Within ML-DFT-r2SCAN, monoclinic Ga4Fe5GeB2W12 [P21, #4] is found to have a root mean square (RMS) electron velocity on the Fermi surface of 2.24 ×10⁵ m/s.

Within ML-DFT-r2SCAN, tetragonal Sr2PtFe4Si3 [P-4m2, #115] is found to have a root mean square (RMS) electron velocity on the Fermi surface of 2.51 ×10⁵ m/s.

Within ML-DFT-r2SCAN, tetragonal Nb3Ru4Zn [P4/mmm, #123] is found to have a root mean square (RMS) electron velocity on the Fermi surface of 3.99 ×10⁵ m/s.

Within ML-r2SCAN+rVV10, monoclinic Ni2BeTe3 [P21/m, #11] is found to have a root mean square (RMS) electron velocity on the Fermi surface of 3.78 ×10⁵ m/s.

Y4AlZn8 [Pmm2] was studied in ML-DFT-r2SCAN, where its root mean square (RMS) electron velocity on the Fermi surface equals 4.16 ×10⁵ m/s.

tetragonal Hf4NiIr [I422, #97] was studied in ML-DFT-r2SCAN, where its root mean square (RMS) electron velocity on the Fermi surface equals 2.25 ×10⁵ m/s.

Ti3In2CuGe4B [I4/mmm] was studied in ML-DFT-r2SCAN, where its root mean square (RMS) electron velocity on the Fermi surface equals 3.94 ×10⁵ m/s.

Within ML-r2SCAN+rVV10, tetragonal La2NiSb4 [P-4m2, #115] is found to have a root mean square (RMS) electron velocity on the Fermi surface of 5.86 ×10⁵ m/s.

Within ML-DFT-r2SCAN, rhombohedral PmPd6H [R-3, #148] is found to have a root mean square (RMS) electron velocity on the Fermi surface of 4.09 ×10⁵ m/s.

Within ML-DFT-r2SCAN, orthorhombic Ir3Zn2Ge [Cmmm, #65] is found to have a root mean square (RMS) electron velocity on the Fermi surface of 9.9 ×10⁵ m/s.

Within ML-DFT-r2SCAN, cubic Cu4AgSn [F-43m, #216] is found to have a root mean square (RMS) electron velocity on the Fermi surface of 8.8 ×10⁵ m/s.

Within ML-DFT-r2SCAN, trigonal Sr2Ni2Cu [P-3m1, #164] is found to have a root mean square (RMS) electron velocity on the Fermi surface of 4.55 ×10⁵ m/s.

Within ML-DFT-r2SCAN, tetragonal V5Rh4Ir [P4/mmm, #123] is found to have a root mean square (RMS) electron velocity on the Fermi surface of 4.20 ×10⁵ m/s.

Within ML-DFT-r2SCAN, orthorhombic Au3InSb2 [Cmcm, #63] is found to have a root mean square (RMS) electron velocity on the Fermi surface of 8.9 ×10⁵ m/s.

tetragonal Ga2CoMo2Rh4 [I-4m2, #119] was studied in ML-DFT-r2SCAN, where its root mean square (RMS) electron velocity on the Fermi surface equals 3.36 ×10⁵ m/s.

monoclinic NiPd3Pt2Se8 [C2/m, #12] was studied in ML-DFT-r2SCAN, where its root mean square (RMS) electron velocity on the Fermi surface equals 3.63 ×10⁵ m/s.

rhombohedral Rh3Se8 [R-3, #148] was studied in ML-r2SCAN+rVV10, where its root mean square (RMS) electron velocity on the Fermi surface equals 2.81 ×10⁵ m/s.

Within ML-DFT-r2SCAN, Sr2Ca5Mg2Si4Ag2Pt2 [I-4m2] is found to have a root mean square (RMS) electron velocity on the Fermi surface of 3.57 ×10⁵ m/s.

Within ML-DFT-r2SCAN, orthorhombic Ca3Ga5 [Cmcm, #63] is found to have a root mean square (RMS) electron velocity on the Fermi surface of 5.49 ×10⁵ m/s.

CsAu3In4 [P4/mmm] was studied in ML-DFT-r2SCAN, where its root mean square (RMS) electron velocity on the Fermi surface equals 9.1 ×10⁵ m/s.

tetragonal Sr2Ni3PtSi4 [P-4m2, #115] was studied in ML-DFT-r2SCAN, where its root mean square (RMS) electron velocity on the Fermi surface equals 5.32 ×10⁵ m/s.

Within ML-DFT-r2SCAN, Sc7Zr3 [C2/m] is found to have a root mean square (RMS) electron velocity on the Fermi surface of 1.74 ×10⁵ m/s.

tetragonal Rh4Al3 [I4/mmm, #139] was studied in ML-DFT-r2SCAN, where its root mean square (RMS) electron velocity on the Fermi surface equals 6.25 ×10⁵ m/s.

Within ML-DFT-r2SCAN, orthorhombic La2Rh3Au4 [Fmmm, #69] is found to have a root mean square (RMS) electron velocity on the Fermi surface of 3.55 ×10⁵ m/s.

Within ML-DFT-r2SCAN, trigonal VTi2Zn3 [P-3m1, #164] is found to have a root mean square (RMS) electron velocity on the Fermi surface of 2.75 ×10⁵ m/s.

orthorhombic Y5RhIn2 [Pbam, #55] was studied in ML-DFT-r2SCAN, where its root mean square (RMS) electron velocity on the Fermi surface equals 2.48 ×10⁵ m/s.

tetragonal Ca3In52Bi2As3 [I4/mcm, #140] was studied in ML-DFT-r2SCAN, where its root mean square (RMS) electron velocity on the Fermi surface equals 6.21 ×10⁵ m/s.

EuZnGe [Immm] was studied in ML-DFT-r2SCAN, where its root mean square (RMS) electron velocity on the Fermi surface equals 3.01 ×10⁵ m/s.

monoclinic Nb4Mo2Ir5Rh2W3 [C2, #5] was studied in ML-DFT-r2SCAN, where its root mean square (RMS) electron velocity on the Fermi surface equals 4.62 ×10⁵ m/s.

Within ML-DFT-r2SCAN, cubic TiTaNbW [F-43m, #216] is found to have a root mean square (RMS) electron velocity on the Fermi surface of 4.73 ×10⁵ m/s.

Within ML-DFT-r2SCAN, tetragonal Sc2Ir5FB2 [P4/mbm, #127] is found to have a root mean square (RMS) electron velocity on the Fermi surface of 4.92 ×10⁵ m/s.

Within ML-DFT-r2SCAN, Ti4Cu3Sn2Ru3Rh3 [P4mm] is found to have a root mean square (RMS) electron velocity on the Fermi surface of 3.47 ×10⁵ m/s.